Neural-network predictions.

When La4ZnSi3 in Pmm2 is calculated with ML-PBEsol, the phonon-limited resistivity at 300 K is 101 μΩ cm.

When IrNi3 in C2/m is calculated with ML-PBEsol, the phonon-limited resistivity at 300 K is 10.8 μΩ cm.